Approximate values from a learned model for materials that may not exist (not first-principles results):

- Zr3Si2GeO12 (P3121), Zr and Si on each other's sites, charge: 0: ML-r2SCAN total energy change on exchanging the positions of two nearby atoms 3.04 eV
- Ta2MnNiSe5 (C2), (11-2) surface: ML-r2SCAN vacuum work function 4.92 eV